LuZn8Co15S32(11-26) surface (R-3m, No. 166); ML-r2SCAN+D4; ionization potential: 5.29 eV
Sr3CdMg8(PO4)8(02-21) surface (P-3, No. 147); ML-DFT (r2SCAN); ionization potential: 6.57 eV
ZnGa2GeS4N6(10-10) surface (R32, No. 155); ML-DFT (r2SCAN); ionization potential: 5.72 eV
AgAlO2 (R-3m), (10-11) surface; ML-DFT (r2SCAN); ionization potential: 4.89 eV
Ra2UO5(1 0 0) surface (C2/c, No. 15); ML-DFT (r2SCAN); ionization potential: 3.67 eV
TlScS2(1 0 0) surface (C2/m, No. 12); ML-r2SCAN+D4; ionization potential: 4.75 eV
SrTa2MoO6(0001) surface (P-62m, No. 189); ML-DFT (r2SCAN); ionization potential: 1.94 eV
KSmSe2(10-14) surface (R-3m, No. 166); ML-DFT (r2SCAN) (remark: 4f levels left out); ionization potential: 4.94 eV